Machine-learning estimates, not calculations

Formula	Functional	Remark	Work of separation [J/m²]
cubic TaN(100) deposited on VB2(10-11)	ML-r2SCAN+rVV10	-	3.17
Al(111) deposited on SiO2(100) [I-42d]	ML-r2SCAN+rVV10	this method failed a lab check: work of separation	1.9
AlB2(0001) deposited on Sc5Ge3(10-10)	ML-r2SCAN+rVV10	-	3.77
Pm-3m HoRh(110) on P63/mmc La(0001)	ML-r2SCAN+rVV10	-	2.31
Cr2AlC(0001) deposited on LaB6(111)	ML-r2SCAN+rVV10	-	4.08
SrZn2P2(0001) deposited on SrS(100)	ML-r2SCAN+rVV10	-	0.61
Tm2O2S(0001) deposited on Li2CeN2(0001)	ML-r2SCAN+rVV10	-	1.43
Pbca ZnSb(100) on I41/a BaMoO4(001)	ML-r2SCAN+rVV10	-	0.22
Cu(100) deposited on CaMoO4(001)	ML-r2SCAN+rVV10	this method failed a lab check: work of separation	0.86
Ni(111)/VSi2(11−21) (C40 type) interface	ML-r2SCAN+rVV10	this method has passed no lab check, and failed one on pairs that react	4.78
RuB2(100) deposited on CdAs2(100)	ML-r2SCAN+rVV10	this method failed a lab check: work of separation	1.65
VN(100) deposited on MoSi2(001)	ML-r2SCAN+rVV10	-	1.89